Estimated by a model fitted to DFT

{"formula": "ScPt(110) [Pm-3m]/Ta2C(0001) [P-3m1] junction", "xc": "estimated r2SCAN+rVV10", "separation work [J/m²]": 3.8}
{"formula": "P4/mmm MnPt(110) on P42/mbc PdSe(100)", "xc": "estimated r2SCAN+rVV10", "remark": "this method failed a lab check: work of separation", "separation work [J/m²]": 2.3}
{"formula": "Nb(110) on KBr(110)", "xc": "estimated r2SCAN+rVV10", "remark": "this method failed a lab check: a work of adhesion's change between two substrates", "ideal work of separation (W_sep) [J/m²]": 0.5}
{"formula": "Ir2P(110) [Fm-3m]/CaCd2As2(0001) [P-3m1] junction", "xc": "estimated r2SCAN+rVV10", "remark": "this method failed a lab check: work of separation", "separation work [J/m²]": 1.6}
{"formula": "SrHfO3(010) [Pnma]/Rb2Te(110) [Fm-3m] junction", "xc": "estimated r2SCAN+rVV10", "separation work [J/m²]": 0.5}
{"formula": "CoSn(0001) [P6/mmm]/ZrSi(001) [Cmcm] junction", "xc": "estimated r2SCAN+rVV10", "separation work [J/m²]": 3.6}
{"formula": "CaAg(010) [Cmcm]/MgH2(101) [P42/mnm] junction", "xc": "estimated r2SCAN+rVV10", "remark": "this method failed a lab check: work of separation", "separation work [J/m²]": 0.9}
{"formula": "VB(010) [Cmcm]/RbSmO2(10-14) [R-3m] junction", "xc": "estimated r2SCAN+rVV10", "remark": "this method failed a lab check: work of separation", "separation work [J/m²]": 1.4}
{"formula": "Pd3Te2(110) [Cmcm]/HfO2(10-1) [P21/c] junction", "xc": "estimated r2SCAN+rVV10", "remark": "this method failed a lab check: work of separation", "separation work [J/m²]": 0.7}
{"formula": "TiW(100) [Fd-3m] [bcc (100)]/YGe3(010) [Cmcm] junction", "xc": "estimated r2SCAN+rVV10", "separation work [J/m²]": 3.7}
{"formula": "Cmcm La3TaO7(100) on Pnma Ba3GeO(010)", "xc": "estimated r2SCAN+rVV10", "separation work [J/m²]": 1.6}
{"formula": "P-421c Pd4Se(001) on Cmcm HfGe2(010)", "xc": "estimated r2SCAN+rVV10", "separation work [J/m²]": 3.9}
{"formula": "MgAu(111) [Pm-3m]/ZrW2(111) [Fd-3m] junction", "xc": "estimated r2SCAN+rVV10", "separation work [J/m²]": 3.3}
{"formula": "Mo5Si3(100) [I4/mcm]/AgYTe2(001) [P-421m] junction", "xc": "estimated r2SCAN+rVV10", "remark": "this method failed a lab check: work of separation", "separation work [J/m²]": 1.7}
{"formula": "InTe(100) [Fm-3m]/SrPd5(10-10) [P6/mmm] junction", "xc": "estimated r2SCAN+rVV10", "separation work [J/m²]": 2.2}
{"formula": "GdSb(100) [Fm-3m]/LaMg2(100) [Fd-3m] junction", "xc": "estimated r2SCAN+rVV10", "separation work [J/m²]": 2}